{"compound": "Ir", "space_group": "Fm-3m", "system": "dilute Lu solute", "method": "ML-r²SCAN", "heat of solution from its element [eV]": -1.42}
{"compound": "rhombohedral Al1 Ga1 Nb10 Ru12", "space_group": "R-3m", "method": "ML-r²SCAN", "formation energy [eV/atom]": -0.36}
{"compound": "rhombohedral Bi2 Ni1 S4", "space_group": "R-3m", "method": "ML-r²SCAN+rVV10", "hole mass [m_e]": 1.10}
{"compound": "Cmcm Ta3N5(110) on P6/mmm ThNi2(10-11)", "method": "ML-r²SCAN+rVV10", "remark": "this method failed a lab check", "work of separation [J/m²]": 2.69}
{"compound": "orthorhombic Cr3 Ir1 Zr2", "space_group": "Amm2", "method": "ML-r²SCAN", "estimated band gap [eV]": 0.00}
{"compound": "hexagonal Fe1 N2 Si1", "space_group": "P63/mmc", "method": "ML-r²SCAN, from the Fermi surface", "mean plasma frequency [eV]": 2.15}
{"compound": "P21/m PbTi3O7(100) on I-42d CuInS2(110)", "method": "ML-r²SCAN+rVV10 with HSE06 band edges", "valence offset (film less substrate) [eV]": -1.36}
{"compound": "LaPd5 on In2AsP(110)", "method": "ML-r²SCAN with HSE06 band edges", "remark": "this method failed a lab check", "electron barrier [eV]": -0.04}
{"compound": "tetragonal Ag8 Al4 Ca1", "space_group": "I4/mmm", "method": "ML-r²SCAN", "formation energy [eV/atom]": -0.16}
{"compound": "P-6m2 ZrTe(10-11) on Pnma CaMnO3(100)", "method": "ML-r²SCAN+rVV10", "remark": "this method failed a lab check", "work of separation [J/m²]": 3.84}
{"compound": "Ni3Fe on amorphous HfO2 with 7 O/nm² between them", "method": "ML-r²SCAN", "remark": "a learned potential made the glass; this method failed a lab check", "effective work function [eV]": 5.41}
{"compound": "a-Sn–Sb–Se (19 at.% Sn, 20 at.% Sb and 61 at.% Se)", "method": "ML-r²SCAN+rVV10", "remark": "a learned potential made the glass", "density [g/cm³]": 5.29}
{"compound": "BaNb7O9 (001)/cubic ZnS (111)A Schottky contact, fit 2", "method": "ML-r²SCAN+rVV10 with HSE06 band edges", "remark": "this method failed a lab check", "electron barrier [eV]": 0.97}
{"compound": "orthorhombic Al2 Ba8 In1 (001)", "space_group": "Immm", "method": "ML-r²SCAN+rVV10", "surface energy [J/m2]": 0.47}
{"compound": "tetragonal Bi2 La1 Ti2 (001)", "space_group": "P4/nmm", "method": "an ML model of the study of adsorption in HSE06+D4 (starting from r²SCAN's structures)", "adsorption energy of O by HSE06+D4 [eV]": -1.75}
{"compound": "a-Si–Sb (57 at.% Si and 43 at.% Sb)", "method": "ML-r²SCAN with HSE06's shift", "remark": "a learned potential made the glass; this method failed a lab check", "estimated Tauc gap [eV]": 0.66}
{"compound": "orthorhombic Nb1 Rh2 Si2 (132)", "space_group": "Cmcm", "method": "ML-r²SCAN", "surface energy [J/m2]": 1.90}
{"compound": "tetragonal Cu1 Pd2 Rh2 Sc4 Si2", "space_group": "P4/mmm", "method": "ML-r²SCAN", "plasma frequency [eV]": 3.51}
{"compound": "I4/mmm In(101) on Ia-3 Gd2O3(110)", "method": "ML-r²SCAN+rVV10 with HSE06 band edges", "remark": "this method failed a lab check; 4f levels left out", "electron barrier [eV]": 1.62}
{"compound": "Na(110) on Al-ended Ti3AlC2(0001) (312 MAX structure)", "method": "ML-r²SCAN+rVV10", "remark": "this method failed a lab check", "work of separation [J/m²]": 1.03}
{"compound": "NbAl3 contact to ZnTe (110)", "method": "ML-r²SCAN with HSE06 band edges", "remark": "this method failed a lab check", "electron barrier [eV]": 0.99}
{"compound": "orthorhombic Al2 Hf3 Mg2 N10 Sr4", "space_group": "Pmm2", "method": "ML-r²SCAN", "mean lattice thermal conductivity with one isotope of each element at 300 K by the Boltzmann equation in r2SCAN [W/(m K)]": 5.9}
{"compound": "Zr–W–B–P amorphous alloy (61 at.% Zr, 17 at.% W, 13 at.% B and 9 at.% P)", "method": "ML-r²SCAN", "remark": "a learned potential made the glass; the modulus is about 15% above a fully relaxed glass's", "Young's modulus [GPa]": 114}
{"compound": "orthorhombic Co1 Nb1 Rh1", "space_group": "Ima2", "method": "ML-r²SCAN, quasi-harmonic to first order", "mean linear thermal expansion at 300 K by r2SCAN [10⁻⁶/K]": 8.4}